Surrogate-model predictions

{"formula": "4H-silicon carbide", "case": "defect pair of Ga on the Si site and a K interstitial (Ga_Si–K_i)", "xc": "ML-hybrid DFT (HSE06)", "binding energy (positive if they attract) (Ga_Si(-1) + K_i(+1) → Ga_Si–K_i(0)) [eV]": 0.68}
{"formula": "MgO", "sg": "Fm-3m", "case": "Ga on O's site next to Li on Mg's site", "xc": "ML-predicted hybrid DFT (HSE06)", "remark": "shallow levels aren't counted", "transition level below conduction band (+2/0) [eV]": 3.57}
{"formula": "tetragonal zirconium dioxide", "case": "interstitial Hf (Hf_i) diffusion, q=+4", "xc": "ML-DFT (r2SCAN)", "migration barrier [eV]": 2.4}
{"formula": "bixbyite indium(III) oxide", "sg": "Ia-3", "case": "defect pair of B on the In site and Mo on the In site (B_In–Mo_In)", "xc": "ML-estimated hybrid DFT (HSE06)", "binding energy (positive if they attract) (B_In(0) + Mo_In(+1) → B_In–Mo_In(+1)) [eV]": 0.33}
{"formula": "wurtzite beryllia", "case": "interstitial I (I_i) diffusion, q=-1", "xc": "ML-hybrid DFT (HSE06)", "migration barrier [eV]": 1.92}
{"formula": "monoclinic hafnia", "case": "defect pair of Sc on the Hf site and Si on the Hf site (Sc_Hf–Si_Hf)", "xc": "ML-hybrid DFT (HSE06)", "remark": "shallow levels aren't counted", "transition level above valence band (-1/-2) [eV]": 4.89}
{"formula": "monoclinic gallium(III) oxide", "case": "defect pair of a Cr interstitial and a Ni interstitial (Cr_i–Ni_i)", "xc": "ML-hybrid DFT (HSE06)", "remark": "shallow levels aren't counted", "transition level above valence band (+3/+2) [eV]": 2.17}
{"formula": "diamond-cubic germanium", "case": "defect pair of Te at a substitutional site and a Cl interstitial (Te_Ge–Cl_i)", "xc": "ML-predicted hybrid DFT (HSE06)", "remark": "shallow levels aren't counted", "transition level above valence band (+3/+2) [eV]": 0.07}
{"formula": "diamond (carbon)", "case": "defect pair of a Cr interstitial and a F interstitial (Cr_i–F_i)", "xc": "surrogate hybrid DFT (HSE06)", "binding energy (positive if they attract) (Cr_i(+2) + F_i(-1) → Cr_i–F_i(+1)) [eV]": 3.02}
{"formula": "β-silicon nitride", "case": "defect pair of Br on the N site and C on the Si site (Br_N–C_Si)", "xc": "ML-estimated hybrid DFT (HSE06)", "binding energy (positive if they attract) (Br_N(-1) + C_Si(-2) → Br_N–C_Si(-3)) [eV]": 3.81}
{"formula": "rutile germania", "sg": "P4_2/mnm", "case": "defect pair of N on the O site and W on the Ge site (N_O–W_Ge)", "xc": "estimated hybrid DFT (HSE06)", "binding energy (positive if they attract) (Fermi level at the valence band's top) [eV]": -1.65}
{"formula": "Y2O3", "sg": "Ia-3", "case": "Si migration by the interstitial mechanism, bixbyite, charge -2", "xc": "ML-hybrid DFT (HSE06)", "migration barrier [eV]": 1.6}
{"formula": "tungstenite (tungsten disulphide)", "sg": "P6_3/mmc", "case": "defect pair of C on the S site and C on the S site (C_S–C_S)", "xc": "surrogate hybrid DFT (HSE06)", "remark": "shallow levels aren't counted", "transition level below conduction band (-1/-2) [eV]": 0.26}
{"formula": "molybdenite (molybdenum disulphide)", "sg": "P6_3/mmc", "case": "defect pair of Se on the S site and Sn on the Mo site (Se_S–Sn_Mo)", "xc": "ML-estimated hybrid DFT (HSE06)", "remark": "shallow levels aren't counted", "transition level above valence band (0/-1) [eV]": 0.2}
{"formula": "wurtzite aluminum nitride", "sg": "P6_3mc", "case": "defect pair of Mg on the Al site and the N self-interstitial (Mg_Al–N_i)", "xc": "surrogate hybrid DFT (HSE06)", "binding energy (positive if they attract) (Fermi level at the valence band's top) [eV]": 1.68}
{"formula": "BAs", "sg": "F-43m", "case": "Ta migration by the interstitial mechanism, zinc-blende, charge 0", "xc": "estimated hybrid DFT (HSE06)", "migration barrier [eV]": 2.74}
{"formula": "ZnO", "sg": "P63mc", "case": "Ni migration by the interstitial mechanism, wurtzite, charge +3", "xc": "ML-DFT (r2SCAN)", "migration barrier [eV]": 0.88}
{"formula": "ceria (CeO2)", "sg": "Fm-3m", "case": "Sn on Ce's site next to a vacancy of O", "xc": "ML-hybrid DFT (HSE06)", "binding energy (positive if they attract) (Sn_Ce(0) + v_O(+2) → Sn_Ce–v_O(+2)) [eV]": 0.49}
{"formula": "hexagonal gallium(III) nitride", "case": "defect pair of In on the Ga site and Na on the Ga site (In_Ga–Na_Ga)", "xc": "surrogate hybrid DFT (HSE06)", "remark": "shallow levels aren't counted", "transition level above valence band (+1/0) [eV]": 0.11}
{"formula": "ordered Hf0.5Zr0.5O2", "sg": "Pc", "case": "defect pair of B on the Zr site and La on the Zr site (B_Zr–La_Zr), modeled as an ordered alloy", "xc": "ML-predicted hybrid DFT (HSE06)", "remark": "shallow levels aren't counted", "transition level above valence band (-2/-4) [eV]": 5.54}
{"formula": "diamond cubic silicon", "case": "defect pair of N at a substitutional site and a Na interstitial (N_Si–Na_i)", "xc": "ML-hybrid DFT (HSE06)", "remark": "shallow levels aren't counted", "transition level above valence band (+1/0) [eV]": 0.07}
{"formula": "zinc-blende GaAs", "sg": "F-43m", "case": "N on As's site next to interstitial Ni", "xc": "ML-estimated hybrid DFT (HSE06)", "remark": "shallow levels aren't counted", "transition level above valence band (+1/0) [eV]": 0.09}
{"formula": "SrTiO3", "sg": "I4/mcm", "case": "N migration by the interstitial mechanism, tetragonal, charge +1", "xc": "surrogate DFT (r2SCAN)", "migration barrier [eV]": 0.91}
{"formula": "rocksalt titanium monocarbide", "case": "migration of the Zr_C–Va_C pair", "xc": "ML-DFT (r2SCAN)", "migration barrier [eV]": 4.87}
{"formula": "sinoite (disilicon dinitride oxide)", "case": "defect pair of Ge on the Si site and a Co interstitial (Ge_Si–Co_i)", "xc": "estimated hybrid DFT (HSE06)", "binding energy (positive if they attract) (Ge_Si(-2) + Co_i(-1) → Ge_Si–Co_i(-3)) [eV]": -0.21}
{"formula": "α-quartz SiO2", "sg": "P3221", "case": "F on O's site next to Na on Si's site", "xc": "estimated hybrid DFT (HSE06)", "binding energy (positive if they attract) (between neutral defects) [eV]": 7.05}
{"formula": "rhombohedral LAO", "sg": "R-3c", "case": "defect pair of Sc on the La site and Ta on the La site (Sc_La–Ta_La)", "xc": "ML-estimated hybrid DFT (HSE06)", "binding energy (positive if they attract) (Sc_La(0) + Ta_La(-1) → Sc_La–Ta_La(-1)) [eV]": 0.14}
{"formula": "La2O3", "sg": "P-3m1", "case": "Si migration by the vacancy mechanism, hexagonal, on O's site, paired with a vacancy of O, charge -2", "xc": "ML-DFT (r2SCAN)", "migration barrier [eV]": 2.85}
{"formula": "zincblende Si0.5Ge0.5", "case": "defect pair of P on the Si site and a Li interstitial (P_Si–Li_i), modeled as an ordered alloy", "xc": "estimated hybrid DFT (HSE06)", "binding energy (positive if they attract) (P_Si(+1) + Li_i(+1) + 2 e⁻ → P_Si–Li_i(0)) [eV]": 0.15}
{"formula": "α-SnO", "sg": "P4/nmm", "case": "Nb on Sn's site next to Zn on Sn's site", "xc": "surrogate hybrid DFT (HSE06)", "remark": "shallow levels aren't counted", "transition level above valence band (0/-1) [eV]": 0.26}
{"formula": "zincblende gallium(III) phosphide", "sg": "F-43m", "case": "defect pair of Li on the Ga site and Zn on the Ga site (Li_Ga–Zn_Ga)", "xc": "estimated hybrid DFT (HSE06)", "remark": "shallow levels aren't counted", "transition level below conduction band (0/-1) [eV]": 2.09}
{"formula": "zincblende zinc sulphide", "sg": "F-43m", "case": "defect pair of Se on the S site and a vacant S site (Se_S–Va_S)", "xc": "surrogate hybrid DFT (HSE06)", "remark": "shallow levels aren't counted", "transition level above valence band (-1/-2) [eV]": 3.1}